# Predictions of a model fitted to DFT for possibly hypothetical materials

[ML-r²SCAN+rVV10] triclinic Cl4LiLu (P-1, #2): DOS effective mass m*_DOS (holes) = 4.5 m_e
[ML-r²SCAN+rVV10] tetragonal iron indium selenide (I-42m, #121): DOS effective mass m*_DOS (holes) = 6.6 m_e